Surrogate-model predictions

When a PbSb2O6(10-12) (P-31m)/ZnS(100) (F-43m) stack is calculated with ML-r2SCAN+rVV10, the ideal work of separation (W_sep) is 1.63 J/m2.
When a BiVO4(110) (C2/c)/Rb2O(110) (Fm-3m) stack is calculated with ML-r2SCAN+rVV10, the ideal work of separation (W_sep) is 1.33 J/m2.
We ran ML-r2SCAN+rVV10 on a BaI2(100) (Pnma)/ZnAl2Se4(100) (I-4) stack and found that its ideal work of separation (W_sep) is 0.67 J/m2.
When a TiB(001) (Pnma)/RbAu(110) (Pm-3m) stack is calculated with ML-r2SCAN+rVV10 (remark: this method failed a lab check: work of separation), the ideal work of separation (W_sep) is 1.55 J/m2.
We ran ML-r2SCAN+rVV10 on K(110) on CaO(110) (remark: this method failed a lab check: a work of adhesion's change between two substrates) and found that its separation work is 0.63 J/m2.
We ran ML-r2SCAN+rVV10 on a Pt3Ge(101) (I4/mcm)/TbMg(110) (Pm-3m) stack and found that its ideal work of separation (W_sep) is 3.63 J/m2.
When a V3Sn(100) (Pm-3n)/Ta2Si(101) (I4/mcm) stack is calculated with ML-r2SCAN+rVV10, the ideal work of separation (W_sep) is 4.53 J/m2.
When a Mo2N(100) (I41/amd)/Ti2O3(0001) (R-3c) stack is calculated with ML-r2SCAN+rVV10, the ideal work of separation (W_sep) is 2.06 J/m2.
We ran ML-r2SCAN+rVV10 on Fm-3m Mg2Sn(110) on Fm-3m Rb2PtCl6(100) and found that its ideal work of separation (W_sep) is 0.62 J/m2.
When a Sr2Si(100) (Pnma)/TiO2(101) (I41/amd) stack is calculated with ML-r2SCAN+rVV10, the ideal work of separation (W_sep) is 1.38 J/m2.
When Fm-3m Al(111) on Pnma Ni2Ge(100) is calculated with ML-r2SCAN+rVV10, the ideal work of separation (W_sep) is 2.86 J/m2.
When P63/mmc Hf3Al3C5(0001) on Fm-3m PaAs(100) is calculated with ML-r2SCAN+rVV10, the ideal work of separation (W_sep) is 2.03 J/m2.